Compound	Symmetry	System	Functional	Result
Ba2MgUO6	Pm	-	ML-r²SCAN	average lattice thermal conductivity κL at 300 K without isotope scattering (Boltzmann transport equation, r2SCAN) 2.60 W/mK
NiFe5(PO4)6	C2/m, No. 12	temperature: 300 K	ML-r2SCAN+U	isotope-pure lattice thermal conductivity (LTC) 3.04 W/mK
Sr6Ga6As2Se9S3	P31, No. 144	-	ML-r2SCAN+rVV10	average lattice thermal conductivity κL at 300 K without isotope scattering (Boltzmann transport equation, r2SCAN) 0.90 W/mK
Al2SiO5	Cccm, No. 66	-	ML-r²SCAN	average lattice thermal conductivity κL at 300 K without isotope scattering (Boltzmann transport equation, r2SCAN) 16.4 W/mK
GaAlTe3	Cc	-	ML-r2SCAN+rVV10	average lattice thermal conductivity κL at 300 K without isotope scattering (Boltzmann transport equation, r2SCAN) 3.9 W/mK
AcBiO3	R3c, No. 161	-	ML-r²SCAN	average lattice thermal conductivity κL at 300 K without isotope scattering (Boltzmann transport equation, r2SCAN) 2.54 W/mK
Bi3PTe3S3	P1, No. 1	temperature: 300	ML-r2SCAN+rVV10	average lattice thermal conductivity κL at 300 K without isotope scattering (Boltzmann transport equation, r2SCAN) 0.81 W/mK
RbErTe4	P4/nbm, No. 125	temperature: 300 K	ML-r2SCAN+rVV10	isotope-pure lattice thermal conductivity (LTC) 1.26 W/mK
Mn3CdS4	P-43m, No. 215	-	ML-r2SCAN+rVV10	average lattice thermal conductivity κL at 300 K without isotope scattering (Boltzmann transport equation, r2SCAN) 10.5 W/mK
B14Se5	P-62c, No. 190	-	ML-r2SCAN+rVV10	average lattice thermal conductivity κL at 300 K without isotope scattering (Boltzmann transport equation, r2SCAN) 49 W/mK
ZrTiFe2F14	P42/m, No. 84	temperature: 300 K	ML-r2SCAN+U	isotope-pure lattice thermal conductivity (LTC) 2.15 W/mK
BaNi3(P2O7)2	C2/m, No. 12	temperature: 300 K	ML-r2SCAN+U	isotope-pure lattice thermal conductivity (LTC) 4.0 W/mK
TlAlSe3	Cc, No. 9	-	ML-r2SCAN+rVV10	average lattice thermal conductivity κL at 300 K without isotope scattering (Boltzmann transport equation, r2SCAN) 0.51 W/mK
Ag3Ge2Si3As6	I-43m	temperature: 300	ML-r²SCAN	average lattice thermal conductivity κL at 300 K without isotope scattering (Boltzmann transport equation, r2SCAN) 0.70 W/mK
SrC2	I4/mcm	at 300 K	ML-r2SCAN+rVV10	isotope-pure lattice thermal conductivity (LTC) 10.1 W/mK
K3InAs2	Ibam, No. 72	temperature: 300 K	ML-r2SCAN+rVV10	isotope-pure lattice thermal conductivity (LTC) 0.85 W/mK
CaMg2Ga2P4	R-3m	temperature: 300	ML-r²SCAN	average lattice thermal conductivity κL at 300 K without isotope scattering (Boltzmann transport equation, r2SCAN) 6.4 W/mK
SnGeSiS6	P-1, No. 2	temperature: 300 K	ML-r²SCAN	isotope-pure lattice thermal conductivity (LTC) 1.72 W/mK
InSi3RuS7	P21/c, No. 14	temperature: 300 K	ML-r²SCAN	isotope-pure lattice thermal conductivity (LTC) 2.29 W/mK
LiCuZnGeS4	P1, No. 1	temperature: 300 K	ML-r²SCAN	isotope-pure lattice thermal conductivity (LTC) 7.3 W/mK
YScTe2Se2	P21, No. 4	-	ML-r2SCAN+rVV10	average lattice thermal conductivity κL at 300 K without isotope scattering (Boltzmann transport equation, r2SCAN) 0.92 W/mK
Al16Ge8TeS7	C2, No. 5	temperature: 300 K	ML-r2SCAN+rVV10	isotope-pure lattice thermal conductivity (LTC) 12.8 W/mK
Sr2VO3(AsO4)	C2/c	at 300 K	ML-r²SCAN	isotope-pure lattice thermal conductivity (LTC) 1.88 W/mK
RaSr2Al2N4	Pma2, No. 28	temperature: 300 K	ML-r²SCAN	isotope-pure lattice thermal conductivity (LTC) 3.7 W/mK